# Learned estimates of DFT results for known or invented materials

Crystal; Space group; Method; Remark; Result
PrPt2 (110)/SrAgP (10-10); -; ML-r²SCAN+rVV10; this method failed a lab check; work of separation per unit area 1.87 J m-2
tetragonal Ag5Nd4Ge4O16F; I-4, no. 82; ML-r²SCAN; -; bulk elastic modulus 113 GPa
CaMg7Zn11Ni7Rh15; P-6m2; ML-r²SCAN; -; intraband plasma frequency 3.37 eV
W3Sn on amorphous HfSiO4; -; ML-r²SCAN; a learned potential made the glass; work of adhesion Wad for rigid separation 0.39 J m-2